A machine-learned model estimated all of the following values to approximate the stated functional; they are not calculations or measurements. Some random noise has been added.

Note on a complex of the Ag interstitial and a substitutional Al atom in diamond-cubic germanium: Eb for neutral defects (energy released on pairing) with estimated HSE06 is 1.18 eV.
The estimated r2SCAN prediction for the relaxed separation work of an overlayer of Na (110) on TaB (111) (CrB structure) with 6.6e14 atoms/cm² of silicon at the buried interface (remark: not checked against measurements) is 0.9 J/m2.
Next is the interface between Sn (100) and GaN (10-10) (wurtzite structure) containing fluorine at a coverage of 0.92 ML (remark: not checked against measurements), where estimated r2SCAN puts the interfacial work of separation (both surfaces relaxed, impurity retained by the one that binds it more strongly) at about 1.4 J/m2.
Turning to Bi_O-v_O in tetragonal zirconium silicate (I41/amd), the estimated HSE06 pairing energy (positive means attraction) for neutral defects amounts to 3.6 eV.
The separation energy per unit area (after relaxation, impurity kept on the side that minimizes the energy) that estimated r2SCAN assigns to a layer of Pd (001) on a substrate of RuO2 (101) (rutile structure) with a sheet density of 6.2e14 aluminum atoms per cm² sandwiched between them (remark: not checked against measurements) is 2.12 J/m2.
For the capture energy (drop in energy on adding one neutral interstitial to the neutral cluster) of a complex of one vacancy and three Ge on adjoining lattice sites in Si (silicon) after capturing an extra niobium atom between lattice sites, estimated HSE06 yields 2.5 eV.
System: a layer of Mo (110) on a substrate of TaN (001) (rock salt structure) with oxygen at a dose of 1.1e15 cm^-2 sandwiched between them (remark: not checked against measurements); functional: estimated r2SCAN; relaxed separation work (lower of the values for leaving the impurity on the film or on the substrate): 1.52 J/m2.
The estimated r2SCAN result for the best-site segregation energy (interface minus semiconductor interior) of the AuGa2/SiGe (001) heterointerface hosting nickel at an interstitial site (remark: an idealized interface) is about -1.1 eV.
The interface segregation energy (referenced to the dopant inside the semiconductor, negative if the best interface site attracts it) for a single titanium interstitial at the Ge (110) face beneath a layer of VSi2 (remark: an idealized interface), according to estimated r2SCAN, is -3.01 eV.
The entry for a defect pair of C at an interstitial site and Ni at an interstitial site in zincblende Si0.5Ge0.5 (ordered alloy structure) records the estimated HSE06 complex binding energy (positive = bound) for neutral pair from neutral constituents as 1.2 eV.
The estimated HSE06 result for the E_bind for neutral pair from neutral constituents (energy released on pairing) of Al-site Sr paired with As-site F in B3 aluminum arsenide is 3.2 eV.
Estimated r2SCAN puts the dopant segregation energy (best interface site relative to the semiconductor interior, negative if the interface is preferred) for In on Ge (110) with an extra boron atom between lattice sites at the interface (remark: an idealized interface) at -2.38 eV.
For the defect in Si-I made by adding an extra platinum atom between lattice sites to a dopant-vacancy complex of composition BV (remark: all defects neutral), the estimated HSE06 interstitial-to-cluster binding energy is about 5.1 eV.
